{"formula": "Hf₂Sn₃S₇", "sg": "#11", "xc": "ML-HSE06 with spin-orbit coupling where it matters, over all directions", "CBM effective mass [mₑ]": 0.72}
{"formula": "CsRbLi₄Sb₂", "sg": "#25", "xc": "ML-r2SCAN+rVV10", "CBM effective mass [mₑ]": 0.31}
{"formula": "YTaGeS₃O₃", "sg": "#12", "xc": "ML-DFT (r2SCAN)", "CBM effective mass [mₑ]": 0.76}
{"formula": "K₂Ge(SeO₃)₂", "sg": "#166", "xc": "ML-r2SCAN+U", "CBM effective mass [mₑ]": 0.61}